Properties predicted by machine learning:

## C6H6HgINO3 [P-1]
ML-DFT-HSE06 results
estimated least direct gap with spin-orbit coupling: 3.79 eV

## Ba2ScBiO6 [C2/m]
ML-DFT-r2SCAN results
estimated least direct gap with spin-orbit coupling: 2.52 eV

## GeSSnTe [R3c]
ML-DFT-HSE06 results
estimated least direct gap with spin-orbit coupling: 1.01 eV

## lanthanum scandium bismuth sulfide LaSc7Bi4S18 [Pnma]
ML-r2SCAN+rVV10 results
estimated least direct gap with spin-orbit coupling: 1.55 eV

## yttrium silver tin sulfide Y3AgSnS7 [P6_3]
ML-DFT-r2SCAN results
estimated least direct gap with spin-orbit coupling: 2.03 eV

## EuRb2S4Si [I-42m]
ML-r2SCAN+rVV10 results
estimated least direct gap with spin-orbit coupling: 0.70 eV

## Na2AcYTe4 [P2/m]
ML-DFT-HSE06 results
estimated least direct gap with spin-orbit coupling: 1.82 eV

## Cs2TiTeSe2 [Cmcm]
ML-DFT-HSE06 results
estimated least direct gap with spin-orbit coupling: 1.55 eV

## Nb4O24Sc2Sr10Te [Pnma]
ML-DFT-HSE06 results
estimated least direct gap with spin-orbit coupling: 2.27 eV

## francium cesium neodymium telluride FrCs2Nd11Te18 [P-1]
ML-r2SCAN+rVV10 results
remark: 4f levels left out
estimated least direct gap with spin-orbit coupling: 1.06 eV

## I4Nb2SeTe3 [P1]
ML-DFT-HSE06 results
estimated least direct gap with spin-orbit coupling: 1.33 eV

## Ac4Be3InMgO11 [P2_1]
ML-DFT-HSE06 results
estimated least direct gap with spin-orbit coupling: 1.98 eV

## strontium rhenium sulfide Sr2Re6S11 [R-3c]
ML-DFT-r2SCAN results
estimated least direct gap with spin-orbit coupling: 1.61 eV

## cesium mercury telluride Cs2HgTe2 [I4/mmm]
ML-DFT-HSE06 results
estimated least direct gap with spin-orbit coupling: 2.31 eV

## C6H6I2F2O [P-1]
ML-DFT-HSE06 results
estimated least direct gap with spin-orbit coupling: 4.01 eV

## MgCdInAgTe2Se2 [P-1]
ML-GW (G0W0@r2SCAN) results
estimated least direct gap with spin-orbit coupling: 1.76 eV